Approximate values: calculated results with some random noise added.

Entry for Ag migration by the interstitial mechanism in GaAs (F-43m, zinc-blende, charge +1): approximate r2SCAN meta-GGA migration barrier (in all three dimensions) = 0.16 eV.
The approximate r2SCAN meta-GGA solute-vacancy binding energy (positive if they attract) for Rh-vacancy-assisted migration of Rh-site Cu in Rh is -0.06 eV.
The approximate r2SCAN+rVV10 with HSE06 band edges value of the valence offset (film less substrate) for Si3Ge (210) [P-4m2] [diamond structure (310)] deposited on SrAgP (10-12) [P6_3/mmc] is -0.23 eV.
We consider La dissolved in Al at 400 K, for which the approximate r2SCAN meta-GGA free energy of segregation to grain boundaries is about -1.86 eV.
